Approximate values from a learned model for real and hypothetical materials.

O12Ru4Sr (P2/m) by ML-r²SCAN+rVV10 => shear modulus μ 74 GPa
Ag3CdF6 (P2_1/c), (11-2)-oriented surface by ML-r²SCAN+rVV10 => surface energy per unit area 0.5 J m⁻²
Ga2SiTa5 (I4/mcm) by ML-DFT (r2SCAN) => unscreened plasma frequency 3.2 eV
PoSeSn8Te6 (P-1) by ML-r²SCAN+rVV10 => me* 0.18 m0